Task: estimate the ML-r2SCAN+rVV10 with HSE06 band edges result for the Ag(100)/Cu<sub>2</sub>ZnSiS<sub>4</sub>(110) interface (remark: this method failed a lab check).
Answer: hole injection barrier 1.28 eV

Q: What does ML-r2SCAN+rVV10 with HSE06 band edges give for the HoAs(100)/SnO<sub>2</sub>(100) interface, fit 2 (remark: this method failed a lab check; 4f levels left out)?
A: The hole injection barrier is 3.29 eV.

Task: estimate the ML-r2SCAN+rVV10 with HSE06 band edges result for the NbRu(110)/ZnSb<sub>2</sub>O<sub>6</sub>(100) interface (remark: this method failed a lab check).
Answer: hole injection barrier 3.36 eV

Task: estimate the ML-r2SCAN+rVV10 with HSE06 band edges result for the Ta(110)/NaCl(100) interface (remark: this method failed a lab check).
Answer: hole injection barrier 5.03 eV

Task: estimate the ML-r2SCAN+rVV10 with HSE06 band edges result for the PrMg<sub>2</sub>(110)/Bi<sub>2</sub>S<sub>3</sub>(100) interface (remark: this method failed a lab check; 4f levels left out).
Answer: hole injection barrier 1.73 eV

Task: estimate the ML-r2SCAN+rVV10 with HSE06 band edges result for the Pa(101)/La<sub>2</sub>O<sub>2</sub>S(0001) interface (remark: this method failed a lab check).
Answer: hole injection barrier 3.49 eV

Task: estimate the ML-r2SCAN+rVV10 with HSE06 band edges result for a NbGa₃ (001) (I4/mmm) contact on Tl₂PtCl₆ (100) (Fm3̄m) (remark: this method failed a lab check).
Answer: hole injection barrier 2.13 eV

Q: What does ML-r2SCAN+rVV10 with HSE06 band edges give for the NiSi(011)/BaSb<sub>2</sub>O<sub>6</sub>(10-11) interface (remark: this method failed a lab check)?
A: The hole injection barrier is 4.13 eV.

Q: What does ML-r2SCAN+rVV10 with HSE06 band edges give for the Ta<sub>2</sub>Se(001)/Al<sub>2</sub>Ge<sub>2</sub>O<sub>7</sub>(11-1) interface (remark: this method failed a lab check)?
A: The hole injection barrier is 4.94 eV.

Q: What does ML-r2SCAN+rVV10 with HSE06 band edges give for the LaB<sub>6</sub>(111)/Sr<sub>2</sub>ZnN<sub>2</sub>(110) interface (remark: this method failed a lab check)?
A: The hole injection barrier is 1.55 eV.

Q: What does ML-r2SCAN+rVV10 with HSE06 band edges give for a BaMoO₃ (110) (Pm3̄m) contact on Cu₂ZnGeS₄ (103) (I4̄2m) (remark: this method failed a lab check)?
A: The hole injection barrier is 1.02 eV.

Q: What does ML-r2SCAN+rVV10 with HSE06 band edges give for the Rh(100)/orthorhombic BaTiO<sub>3</sub>(010) interface (remark: this method failed a lab check)?
A: The hole injection barrier is 3.09 eV.

Task: estimate the ML-r2SCAN+rVV10 with HSE06 band edges result for the TaN(10-11) (P-62m)/BaSrTi<sub>2</sub>O<sub>6</sub>(110) [perovskite (100)] interface (remark: this method failed a lab check).
Answer: hole injection barrier 3.13 eV

Task: estimate the ML-r2SCAN+rVV10 with HSE06 band edges result for the Ac(111)/CaZnF<sub>4</sub>(112) interface (remark: this method failed a lab check).
Answer: hole injection barrier 7.17 eV

Task: estimate the ML-r2SCAN+rVV10 with HSE06 band edges result for R-3m Bi(0001) on Fm-3m ZrO2(111) (remark: this method failed a lab check).
Answer: hole injection barrier 3.79 eV

Task: estimate the ML-r2SCAN+rVV10 with HSE06 band edges result for Pnma Nb2C(100) on Fm-3m BaO(100) (remark: this method failed a lab check).
Answer: hole injection barrier 3.22 eV

Task: estimate the ML-r2SCAN+rVV10 with HSE06 band edges result for the Cu<sub>3</sub>Al(100)/SrH<sub>2</sub>(100) interface (remark: this method failed a lab check).
Answer: hole injection barrier 2.71 eV

Q: What does ML-r2SCAN+rVV10 with HSE06 band edges give for the NiSi(011)/rhombohedral LaAlO<sub>3</sub>(0001) interface, fit 4 (remark: this method failed a lab check)?
A: The hole injection barrier is 4.24 eV.

Task: estimate the ML-r2SCAN+rVV10 with HSE06 band edges result for the PdAs<sub>2</sub>(111)/BaCd<sub>2</sub>As<sub>2</sub>(0001) (P-3m1) interface (remark: this method failed a lab check).
Answer: hole injection barrier 0.38 eV

Task: estimate the ML-r2SCAN+rVV10 with HSE06 band edges result for Pm-3m HfRu(110) on P-3m1 MgBr2(0001) (remark: this method failed a lab check).
Answer: hole injection barrier 4.51 eV

Q: What does ML-r2SCAN+rVV10 with HSE06 band edges give for I4/mmm In(001) on Pbcm PbO(100) (remark: this method failed a lab check)?
A: The hole injection barrier is 1.86 eV.

Q: What does ML-r2SCAN+rVV10 with HSE06 band edges give for the Mg(0001)/ScPdSb(110) interface (remark: this method failed a lab check)?
A: The hole injection barrier is 0.02 eV.

Task: estimate the ML-r2SCAN+rVV10 with HSE06 band edges result for the Fe(111)/cubic ZnS(110) interface (remark: this method failed a lab check).
Answer: hole injection barrier 2.14 eV

Q: What does ML-r2SCAN+rVV10 with HSE06 band edges give for the CuAl<sub>2</sub>(101)/Bi<sub>2</sub>OS<sub>2</sub>(001) interface (remark: this method failed a lab check)?
A: The hole injection barrier is 1.31 eV.

Task: estimate the ML-r2SCAN+rVV10 with HSE06 band edges result for the CoSi(100)/SrV<sub>2</sub>O<sub>6</sub>(001) interface (remark: this method failed a lab check).
Answer: hole injection barrier 3.67 eV

Task: estimate the ML-r2SCAN+rVV10 with HSE06 band edges result for the TaO<sub>2</sub>(100)/InGaSb<sub>2</sub>(100) [zincblende (110)] interface (remark: this method failed a lab check).
Answer: hole injection barrier 0.15 eV

Task: estimate the ML-r2SCAN+rVV10 with HSE06 band edges result for the Zn(0001)/FeGa<sub>3</sub>(101) interface (remark: this method failed a lab check).
Answer: hole injection barrier 0.55 eV

Task: estimate the ML-r2SCAN+rVV10 with HSE06 band edges result for P-6m2 MoC(10-11) on P63mc BeO(10-10), fit 3 (remark: this method failed a lab check).
Answer: hole injection barrier 4.80 eV

Task: estimate the ML-r2SCAN+rVV10 with HSE06 band edges result for the Ti<sub>2</sub>AlC(0001)/AgGaTe<sub>2</sub>(101) interface (remark: this method failed a lab check).
Answer: hole injection barrier 0.60 eV

Q: What does ML-r2SCAN+rVV10 with HSE06 band edges give for Pm-3m NiAl(110) on Fm-3m Rb2Te(110) (remark: this method failed a lab check)?
A: The hole injection barrier is 1.84 eV.

Task: estimate the ML-r2SCAN+rVV10 with HSE06 band edges result for the Ag(100)/Bi<sub>2</sub>Te<sub>3</sub>(0001) interface (remark: this method failed a lab check).
Answer: hole injection barrier 1.06 eV

Q: What does ML-r2SCAN+rVV10 with HSE06 band edges give for the NbIr(110)/SrSnO<sub>3</sub>(001) interface (remark: this method failed a lab check)?
A: The hole injection barrier is 3.64 eV.